MgBeSi<sub>2</sub>As<sub>4</sub> [I-4]
functional: ML-r²SCAN+rVV10
zero point energy: 48 meV/atom

GeTe [Pnma], T = 300 K
functional: ML-r²SCAN+rVV10
lattice thermal conductivity in 100 nm grains: 2.7 W/(m K)

C<sub>6</sub>H<sub>4</sub>HgF<sub>4</sub>S<sub>2</sub> [C2/c]
functional: ML-HSE
predicted least direct gap: 4.0 eV

C<sub>9</sub>H<sub>6</sub>Br<sub>2</sub>Cl<sub>2</sub>N<sub>4</sub>O<sub>2</sub> [P-1]
functional: ML-r²SCAN+rVV10
volume: 13 Å³/atom

Ti<sub>4</sub>Ir<sub>5</sub>Zn [P4/mmm]
functional: ML-r²SCAN
reflectance (dip in reflectance): 49 %

Pb<sub>2</sub>IrMgO<sub>6</sub> [I4/m]
functional: ML-r²SCAN+U
mean field temperature: 147 K

NaCuZrSe3 [Cmcm]
functional: ML-r²SCAN
highest polar longitudinal frequency: 247 cm-1

Fe<sub>2</sub>(SeO<sub>4</sub>)<sub>3</sub> [P2<sub>1</sub>/c], T = 300 K
functional: ML-r²SCAN+U
four phonon percent of heat carrying phonons scattering: 30